Neural-network predictions for materials that may not exist (not simulated directly)

ML-HSE06 with spin–orbit coupling run on In0.25Ga0.75As/Al0.125Ga0.875P on GaP(001) (remark: this method failed a lab check) finished: VBM of the first layer relative to the second layer = 0.91 eV
ML-HSE06 with spin–orbit coupling run on junction between Zn0.5625Cd0.4375Se0.75Te0.25 and In0.1875Al0.6875Ga0.125As0.375Sb0.625, (001) orientation, at the in-plane lattice constant of GaSb (remark: this method failed a lab check) finished: VBM of the first layer relative to the second layer = -0.69 eV